compound  space group  theory  result
hexagonal ZrMgS<sub>2</sub>  P6<sub>3</sub>/mmc, #194  ML-r2SCAN  high-frequency dielectric constant ε<sub>∞</sub> (r2SCAN) 13
monoclinic TiFeLaCaO<sub>6</sub>  P2<sub>1</sub>, #4  ML-r2SCAN  optical dielectric constant 5.7
Na2TeSeO2  Cc  ML-HSE06  optical dielectric constant 3.7
orthorhombic NaGe<sub>3</sub>N<sub>4</sub>  Pbca, #61  ML-r2SCAN  optical dielectric constant 4.8
monoclinic MoNa<sub>5</sub>O<sub>4</sub>P  C2/m, #12  ML-HSE06  optical dielectric constant 3.4
monoclinic CrCu<sub>2</sub>O<sub>5</sub>  Cm, #8  ML-HSE06  optical dielectric constant 4.8
tetragonal Mg<sub>2</sub>NiSiTe<sub>4</sub>  I-42m, #121  ML-r2SCAN  optical dielectric constant 9
triclinic Tl<sub>2</sub>Ge<sub>2</sub>Pb<sub>2</sub>O<sub>7</sub>  P-1, #2  ML-r2SCANh  optical dielectric constant 4.3
Sr2BeZrS5  Cmc21  ML-r2SCAN  optical dielectric constant 5.9
rhombohedral GdS<sub>2</sub>H  R-3m, #166  ML-r2SCAN and r2SCAN+rVV10  optical dielectric constant 4.9
trigonal AlCoAgF<sub>6</sub>  P-31c, #163  ML-HSE06  optical dielectric constant 2.1
trigonal ordered MgTe<sub>0.5</sub>S<sub>0.5</sub>  P3m1, #156  ML-HSE06  optical dielectric constant 4.5
BaSc2S4  Pnma  ML-r2SCAN and r2SCAN+rVV10  optical dielectric constant 6.4
triclinic NbLiFr<sub>2</sub>S<sub>4</sub>  P-1, #2  ML-r2SCAN  high-frequency dielectric constant ε<sub>∞</sub> (r2SCAN) 3.8
MgCuO2  R-3m  ML-r2SCAN+U and HSE06  optical dielectric constant 4.3
RbMg2GaTe4  I-42m  ML-r2SCAN  high-frequency dielectric constant ε<sub>∞</sub> (r2SCAN) 5.6
CsRbFe2Mo4O16  P21/m  ML-HSE06  optical dielectric constant 3.3
monoclinic Ta<sub>2</sub>CdSr<sub>3</sub>O<sub>9</sub>  Cm, #8  ML-HSE06  optical dielectric constant 3.9
orthorhombic Ti<sub>2</sub>AgGdO<sub>6</sub>  Pmc2<sub>1</sub>, #26  ML-HSE06, on the structure from r2SCAN  optical dielectric constant ε<sub>∞</sub> calculated with HSE06 5.5
orthorhombic Cs<sub>12</sub>H<sub>2</sub>Cl<sub>7</sub>F<sub>3</sub>  C222<sub>1</sub>, #20  ML-r2SCAN  high-frequency dielectric constant ε<sub>∞</sub> (r2SCAN) 2.4
monoclinic Sb<sub>2</sub>SeTe<sub>2</sub>  P2<sub>1</sub>/m, #11  ML-r2SCAN and r2SCAN+rVV10  optical dielectric constant 29
cubic Rb<sub>2</sub>Mg<sub>2</sub>S<sub>3</sub>O<sub>12</sub>  P2<sub>1</sub>3, #198  ML-HSE06  optical dielectric constant 2.3
monoclinic GdP<sub>5</sub>  P2<sub>1</sub>/m, #11  ML-r2SCAN  high-frequency dielectric constant ε<sub>∞</sub> (r2SCAN) 11
trigonal Mn<sub>16</sub>BeSr<sub>7</sub>F<sub>48</sub>  P31m, #157  ML-HSE06  optical dielectric constant 2.1
monoclinic Zr<sub>2</sub>Ge<sub>3</sub>Sb<sub>10</sub>O<sub>35</sub>  Cc, #9  ML-r2SCAN and r2SCAN+rVV10  optical dielectric constant 4.1
Ba3SrBi4Se10  P-1  ML-r2SCAN and r2SCAN+rVV10  optical dielectric constant 9
orthorhombic barium fluoride (BaF<sub>2</sub>)  P2<sub>1</sub>2<sub>1</sub>2<sub>1</sub>, #19  ML-r2SCAN  high-frequency dielectric constant ε<sub>∞</sub> (r2SCAN) 2.4
monoclinic Bi<sub>6</sub>Sr<sub>13</sub>O<sub>4</sub>  Cm, #8  ML-r2SCAN  high-frequency dielectric constant ε<sub>∞</sub> (r2SCAN) 8
monoclinic Sc<sub>5</sub>La<sub>3</sub>O<sub>8</sub>I<sub>4</sub>Cl<sub>4</sub>  Pm, #6  ML-r2SCAN  high-frequency dielectric constant ε<sub>∞</sub> (r2SCAN) 4.1
trigonal TiIn<sub>2</sub>K<sub>2</sub>Se<sub>6</sub>  P-31m, #162  ML-HSE06  optical dielectric constant 6.9
monoclinic MoNdBa<sub>2</sub>O<sub>6</sub>  C2/m, #12  ML-HSE06, on the structure from r2SCAN+U  optical dielectric constant 4.6
monoclinic CrV<sub>2</sub>SbO<sub>8</sub>  P2<sub>1</sub>/m, #11  ML-r2SCAN and HSE06  optical dielectric constant 5.3